In0.625Al0.375As0.0625P0.9375/gallium arsenide on a (001) GaAs substrate / ML-HSE06 + SOC (remark: this method failed a lab check) / electron barrier from the first layer into the second: -0.29 eV
InxAl1−xP (x = 0.125)/gallium phosphide on a (110) GaAs substrate / ML-HSE06 + SOC (remark: this method failed a lab check) / electron barrier from the first layer into the second: 0.19 eV